Properties predicted by machine learning for possibly hypothetical materials (not first-principles results).

Calculations on HfCl4 in P2/c, no. 13 with ML-HSE06 yield a predicted E_g of 5.27 eV.
With ML-HSE06, we obtain for Ag3IrI2Cl6 in C2/m, no. 12 a predicted E_g of 0.00 eV.
Calculations on rutile PdO2 with ML-HSE06 yield a predicted E_g of 0.15 eV.
Calculations on Ag2Ru2O7 in Fd-3m, no. 227 with ML-HSE06 yield a predicted E_g of 0.00 eV.
Calculations on Fe9Hg3Te4Se8 in P-42m with ML-DD-RSH-CAM with spin-orbit coupling yield a predicted E_g of 1.32 eV.
With ML-G0W0@HSE06 with spin-orbit coupling, we obtain for AgPaO3 in R-3c, no. 167 a predicted E_g of 4.48 eV.
Calculations on MnCeC2O4Rh2H8 in P2_1/c, no. 14 with ML-HSE06 yield a predicted E_g of 1.75 eV.
Calculations on Bi2PbBr2 in R-3m, no. 166 with ML-HSE06+D3 yield a predicted E_g of 0.55 eV.
With ML-HSE06, we obtain for CoPd2Te2 in R-3m, no. 166 a predicted E_g of 0.00 eV.
With ML-HSE06, we obtain for SrCaAlTaO6 in Cm, no. 8 a predicted E_g of 5.43 eV.
Calculations on Ca2YFe2NiIO8 in P2/m, no. 10 with ML-HSE06 yield a predicted E_g of 1.16 eV.
With ML-HSE06, we obtain for Na2Mo3Se4 in P-1, no. 2 a predicted E_g of 1.74 eV.
With ML-HSE06, we obtain for C10H10Na2O8S2 in P21/c a predicted E_g of 4.15 eV.
With ML-HSE06, we obtain for K3LiIrO4 in C2/c, no. 15 a predicted E_g of 2.54 eV.
With ML-HSE06, we obtain for Na3Tl3PbO8 in R-3m, no. 166 a predicted E_g of 1.96 eV.
Calculations on MgTeO4 in Pbcn, no. 60 with ML-HSE06 yield a predicted E_g of 3.92 eV.
With ML-HSE06, we obtain for Al3Se4I in C2, no. 5 a predicted E_g of 3.06 eV.
With ML-HSE06, we obtain for Li2Mg3Hg3Bi4I12 in P21/m a predicted E_g of 1.20 eV.
With ML-HSE06, we obtain for Y4PNS2 in P2/m a predicted E_g of 0.00 eV.
Calculations on Sn3Ge(PO4)4 in P21 with ML-HSE06 yield a predicted E_g of 4.69 eV.
With ML-G0W0 with spin-orbit coupling, we obtain for CdZnO2 in Cmc21 a predicted E_g of 1.50 eV.
Calculations on Sr4GaN4 in C2/c, no. 15 with ML-HSE06 yield a predicted E_g of 0.24 eV.
Calculations on Sr2YMn2O7 in I4mm, no. 107 with ML-HSE06 yield a predicted E_g of 0.00 eV.
With ML-GW (G0W0@HSE06), we obtain for Cs3Te2F in P4/mmm, no. 123 a predicted E_g of 2.77 eV.
With ML-HSE06, we obtain for CsNa2Ca7NbO11 in P-1 a predicted E_g of 4.90 eV.
Calculations on Tl3K3Ni2O3I4 in P-3m1, no. 164 with ML-HSE06 yield a predicted E_g of 2.72 eV.
With ML-HSE06, we obtain for NaYbSiO4 in Pnma a predicted E_g of 4.85 eV.
With ML-HSE06, we obtain for SrMnMgN3 in P2_1/m, no. 11 a predicted E_g of 1.47 eV.
Calculations on Mg28Cd2ZnGeO32 in I4/mmm with ML-HSE06 yield a predicted E_g of 3.02 eV.
Calculations on Cs5Ca2V3Cl15 in P3, no. 143 with ML-HSE06 yield a predicted E_g of 4.10 eV.
With ML-HSEsol, we obtain for RbCu15ZnBe7In8Te32 in P1, no. 1 a predicted E_g of 1.03 eV.
With ML-HSE06, we obtain for SrInMnVO6 in Pc, no. 7 a predicted E_g of 2.43 eV.